The following values are all machine-learning estimates of the named functional's results, rather than calculations or measurements. Some random noise has been added.

Entry for TiN(001)/TiO2(100) (rutile type) with Mn at 0.40 monolayer coverage between film and substrate (remark: this method failed a lab check: a work of adhesion's change between two substrates): surrogate r2SCAN+rVV10 work of separation (relaxed, with the impurity staying on whichever surface gives the lower energy) = about 1.89 J/m².
Surrogate r2SCAN+rVV10 | the Ag(001)/C40-structured TaSi2(11-21) junction incorporating 2.6 N atoms per square nanometre (remark: this method has passed no lab check, and failed one on pairs that react) | relaxed interfacial work of separation | about 1.83 J/m²
Using surrogate r2SCAN meta-GGA, we find that the impurity-modified work of separation for CuPd(110) on rhombohedral perovskite-structured LaAlO3(10-14) with 1.2e15 atoms/cm² of C trapped beneath the film (remark: not checked against measurements) is 0.5 J/m².
The table lists the surrogate r2SCAN meta-GGA segregation energy (best interface site versus semiconductor bulk, negative values favour pile-up) for an interstitial Cr atom at the buried interface of TaSi2-covered Ge(110) (remark: an idealized interface) as -3.6 eV.
For reference, the surrogate HSE06 hybrid DFT binding energy of the complex (neutral pair from neutral constituents, positive if bound) for a W–Br defect pair (W(i)–Br(Si)) in zinc-blende Si0.5Ge0.5 (alloy with ordered site occupancy) is about 1.4 eV.
In the surrogate HSE06 hybrid DFT description of Mn_i–Fe_Ge in diamond-cubic Ge, the complex binding energy for neutral pair from neutral constituents (energy released on pairing) is 2.15 eV.
Q: What is the surrogate r2SCAN meta-GGA interfacial segregation energy (energy at the preferred interface site, taking the semiconductor interior as zero) for Sb occupying one Si site at the interface that SiGe(110) forms with PtSn4 (remark: an idealized interface)? A: -1.64 eV.
According to surrogate r2SCAN meta-GGA, the interfacial work of separation for CoAl(110) in contact with rock salt-structured MgO(001) across an interface containing Mg impurities at 3.8e14 cm⁻² (remark: not checked against measurements) equals 0.49 J/m².
Surrogate r2SCAN meta-GGA dopant segregation energy (best interface site relative to the semiconductor interior, negative if the interface is preferred) for the V3Ge/SiGe(001) heterointerface hosting an extra C atom between lattice sites (remark: an idealized interface): -3.1 eV.
The entry for a Te–Sc defect pair (Te_C–Sc_i) in C (Fd-3m) records the surrogate HSE06 hybrid DFT E_b (positive means attraction) for neutral pair from neutral constituents as 2.31 eV.
